Machine-learning estimates, not calculations

| Compound | Method | Remark | Result |
|---|---|---|---|
| film of Pd (100) (Fm-3m) on SrHfO3 (010) (Pnma) | ML-estimated r²SCAN+rVV10 | this method failed a lab check: work of separation | work of separation per unit area 1.5 J m⁻² |
| film of Hf3Ge2 (111) (P4/mbm) on La2O2S (01-11) (P-3m1) | ML-estimated r²SCAN+rVV10 | this method failed a lab check: work of separation | work of separation per unit area 1.5 J m⁻² |
| film of WB (001) (I41/amd) on TmNiSb (100) (F-43m) | ML-estimated r²SCAN+rVV10 | this method failed a lab check: work of separation | work of separation per unit area 2.8 J m⁻² |
| film of SrMg (110) (Pm-3m) on Ni3S2 (01-12) (R32) | ML-estimated r²SCAN+rVV10 | - | work of separation per unit area 2.3 J m⁻² |
| film of AgInS2 (101) (I-42d) on BaSnO3 (110) (Pm-3m) | ML-estimated r²SCAN+rVV10 | - | work of separation per unit area 1 J m⁻² |
| film of YSi2 (001) (I41/amd) on MgAs4 (100) (P41212) | ML-estimated r²SCAN+rVV10 | this method failed a lab check: work of separation | work of separation per unit area 0.9 J m⁻² |
| film of ScRh3 (111) (Pm-3m) on MgPdF6 (01-12) (R-3) | ML-estimated r²SCAN+rVV10 | this method failed a lab check: work of separation | work of separation per unit area 3.6 J m⁻² |
| P4/mmm NbIr(110) on Pnma AlO2H(100) | ML-estimated r²SCAN+rVV10 | this method failed a lab check: work of separation | work of separation per unit area 0.8 J m⁻² |
| P63/mmc Ti2GaC(0001) on Pnma Ni2Si(001) | ML-estimated r²SCAN+rVV10 | - | work of separation per unit area 4.6 J m⁻² |
| film of Pd (111) (Fm-3m) on Mo2B (211) (I4/mcm) | ML-estimated r²SCAN+rVV10 | - | work of separation per unit area 4.7 J m⁻² |
| film of Zn (10-10) (P63/mmc) on FeNi3 (100) (Pm-3m) | ML-estimated r²SCAN+rVV10 | - | work of separation per unit area 3.7 J m⁻² |
| film of PtIn2 (111) (Fm-3m) on TlBr (110) (Pm-3m) | ML-estimated r²SCAN+rVV10 | this method failed a lab check: work of separation | work of separation per unit area 0.6 J m⁻² |
| Ba(110) on MoSi2(110) (molybdenum disilicide structure) | ML-estimated r²SCAN+rVV10 | this method has passed no lab check, and failed one on pairs that react | interface separation energy 1.9 J m⁻² |
| film of La (0001) (P63/mmc) on TmAu (111) (Pm-3m) | ML-estimated r²SCAN+rVV10 | - | work of separation per unit area 2.2 J m⁻² |
| Au (111)/YB2 (10−11) | ML-estimated r²SCAN+rVV10 | this method has passed no lab check, and failed one on pairs that react | interface separation energy 2.6 J m⁻² |
| film of CoB (110) (Pnma) on TiAl (110) (P4/mmm) | ML-estimated r²SCAN+rVV10 | - | work of separation per unit area 4.5 J m⁻² |
| film of LaRh2 (100) (Fd-3m) on Ti (0001) (P63/mmc) | ML-estimated r²SCAN+rVV10 | - | work of separation per unit area 4.2 J m⁻² |
| Im-3m Fe(110) on Pn-3m Cu2O(111) | ML-estimated r²SCAN+rVV10 | this method failed a lab check: work of separation | work of separation per unit area 2.4 J m⁻² |
| Pm-3n Cr3Si(110) on F-43m InAs(110) | ML-estimated r²SCAN+rVV10 | this method failed a lab check: work of separation | work of separation per unit area 3.5 J m⁻² |
| film of Mo2B (001) (I4/mcm) on ZrMo2 (100) (Fd-3m) | ML-estimated r²SCAN+rVV10 | - | work of separation per unit area 5.3 J m⁻² |
| film of Nb5B6 (010) (Cmmm) on Hf2S (10-12) (P63/mmc) | ML-estimated r²SCAN+rVV10 | - | work of separation per unit area 4.7 J m⁻² |
| film of BaTe2 (112) (I4/mcm) on RbBr (110) (Fm-3m) | ML-estimated r²SCAN+rVV10 | - | work of separation per unit area 0.6 J m⁻² |
| P4/nmm BiOF(001) on P21/c Ba2TiO4(001) | ML-estimated r²SCAN+rVV10 | - | work of separation per unit area 0.6 J m⁻² |
| Pm-3m ErMg(110) on Fd-3m HfW2(111) | ML-estimated r²SCAN+rVV10 | - | work of separation per unit area 3.7 J m⁻² |